ML-r²SCAN+rVV10 gives LaYReO7 (Imma) an estimated band gap of 0.18 eV.